In0.125Al0.75Ga0.125As/GaAs0.3125P0.6875 on GaAs(001) by ML-HSE06 with spin–orbit coupling (remark: this method failed a lab check) → hole barrier from the first layer into the second -0.19 eV